Estimated by a model fitted to DFT

GaN (space group P63mc), Zr_Ga–V_Ga complex carrying total charge -2, wurtzite; surrogate HSE06; migration barrier 2.44 eV